Machine-learning estimates, not calculations

{"compound": "w-AlN", "system": "nearest-neighbor Mn_Al–V_N pair", "method": "ML-HSE06", "pairing energy for (Mn_Al–V_N)²⁺ formed from Mn_Al⁺ + V_N⁺ (energy cost of separating the pair) [eV]": 0.8}
{"compound": "β-Ga₂O₃", "system": "nearest-neighbor C_Ga–Ti_Ga pair", "method": "ML-estimated HSE06", "pairing energy for (C_Ga–Ti_Ga)³⁺ formed from C_Ga²⁺ + Ti_Ga⁺ (energy cost of separating the pair) [eV]": -0.26}